crystal  space group  system  functional  remark  result
Ag2Co4MgBaTe12  P4mm  -  ML-r2SCAN+rVV10  -  estimated Eg 0.00 eV
Cu2Hf2GeO8  P-1  -  ML-r2SCAN+U and HSE06  -  ε∞ 4.15
ZrIrZn2  Pmmn  -  ML-DFT (r2SCAN)  -  bulk modulus B0 155 GPa
half-Heusler PdDySb  -  -  ML-r2SCANh  4f levels left out  estimated Eg 0.64 eV
HgAs2  P4_32_12  -  ML-DFT (r2SCAN)  -  rigidity modulus 21.9 GPa
monoclinic La2Si2O7(011) on top of orthorhombic Ba2ZnSb2(110)  -  -  ML-r2SCAN+rVV10  this method failed a lab check  work per unit area to separate the interface into two free surfaces 1.01 J/m^2
Ba0.5Sr0.5HfO3/Ba0.5Ca0.5TiO3 on Y0.5Bi0.5Sc0.25Lu0.75O3(001)  -  -  an ML model of a dielectric-dependent hybrid with spin–orbit coupling  this method failed a lab check  Ev(first layer) - Ev(second layer) -0.76 eV
Pd2Si/AlGaN2(0001) contact  -  -  ML-DFT (r2SCAN)  -  energy per unit interface area 1.75 J/m^2
HoRbSe2(10-11) surface  R-3m  -  ML-r2SCAN+rVV10  -  specific surface energy 0.62 J/m^2
VH2/CdZnTe2(001) contact  -  -  ML-r2SCAN with HSE06 band edges  this method failed a lab check  Schottky barrier height for electrons 0.56 eV
Zn3(PO4)2·H2O  P2_1/c  -  ML-hybrid DFT (HSE06)  -  estimated Eg 5.74 eV
Tl3Al5O12  Ia-3d  (100) surface, from the bulk band edges  ML-DFT (r2SCAN)  -  valence band maximum below the vacuum level 7.22 eV